Surrogate-model predictions

formula & method & remark & ideal work of separation [J/m2] \\
\hline
Fd-3m YPt2(110)/Fd-3m LuIr2(110) junction & ML-estimated r²SCAN+rVV10 & - & 4.63 \\
F-43m InSb(110)/Fm-3m Rb2Se(110) junction & ML-estimated r²SCAN+rVV10 & - & 0.46 \\
Fd-3m YNi2(111)/Pnma GdAlO3(110) junction & ML-estimated r²SCAN+rVV10 & this method failed a lab check: work of separation & 2.56 \\
P42/mnm ZnF2(101) on Cmc21 Si2N2O(100) & ML-estimated r²SCAN+rVV10 & - & 2.71 \\
R-3m PdCoO2(01-15)/Fm-3m Pt(100) junction & ML-estimated r²SCAN+rVV10 & - & 3.13 \\
Pnma Pt2Ge3(100)/Pbam Ru5Si3(010) junction & ML-estimated r²SCAN+rVV10 & - & 3.44 \\
Pm-3m TiIr3(110)/Fm-3m Ir(111) junction & ML-estimated r²SCAN+rVV10 & - & 5.02 \\
Fd-3m ZrW2(110)/Fd-3m LaMg2(110) junction & ML-estimated r²SCAN+rVV10 & - & 3.29 \\
C2/m TiO(20-1)/Pm-3m YPt3(100) junction & ML-estimated r²SCAN+rVV10 & - & 4.18 \\
Pnma NiSi(111) on I-42d AgInTe2(110) & ML-estimated r²SCAN+rVV10 & this method failed a lab check: work of separation & 1.46 \\
P-3m1 La2O2Se(0001)/P42/nmc ZrO2(100) junction & ML-estimated r²SCAN+rVV10 & - & 2.07 \\
R-3m RbNdS2(10-14) on R-3 CaPdF6(01-12) & ML-estimated r²SCAN+rVV10 & - & 1.08 \\